# Values estimated by a neural network for materials that may not exist (not calculations)

formula; space group; case; functional; remark; result
4H-SiC covered by a-Ho0.6Ge0.4O1.7; -; -; ML-r2SCAN with hybrid band edges; "a learned potential made the glass; this method failed a lab check; 4f levels left out"; electron barrier 0.24 eV
Ir2O8Sc4Ti; P4_2/mcm, tetragonal; -; ML-r²SCAN; -; shear modulus 71 GPa
CoO16Zn3Zr4; C2/c, monoclinic; -; ML-r2SCAN+U; -; bulk modulus 171 GPa
MgO20Pb4Si7Zn; P-4, tetragonal; -; ML-r²SCAN; -; bulk modulus 59 GPa
AlGaSb (Al content 68.75%)/AlAsSb (Sb content 75%), strained to InP (001); -; -; ML-HSE06 with spin–orbit coupling; this method failed a lab check; electron barrier from the first layer into the second -0.04 eV
GeO5Sb2; Cmc2_1, orthorhombic; (130)-oriented surface, from the bulk band edges; ML-HSE06; -; ionization potential 7.03 eV
K3Y3AgMg4GaSe3S9; P3; I on S's site; an ML model of the study of a defect (r2SCAN, against HSE06's band edges, with one trapped carrier's self-interaction removed); further charges may be stable; defect's formation energy in mid-gap, under the growth that favours it 1.47 eV
rhombohedral NaLuS2(10-14) grown on cubic CaTiO3(100); -; -; ML-r2SCAN+rVV10 with HSE06 band edges; -; valence offset (film less substrate) 1.68 eV
MnLa2O4; R-3m; (0001) surface; ML-r2SCAN+U; -; surface energy 0.71 J/m2
Ag2S4SiZn; P-1, triclinic; -; ML-r2SCAN and r2SCAN+rVV10; -; electronic permittivity 5.73
tetragonal Sr2Nb5O9(001) on a monoclinic TaSb2(20-1) substrate; -; -; ML-r2SCAN+rVV10; this method failed a lab check; work of separation 1.23 J/m²
ZrPd3 on β-Ga2O3(-201); -; -; ML-r2SCAN with HSE06 band edges; this method failed a lab check; electron barrier 0.10 eV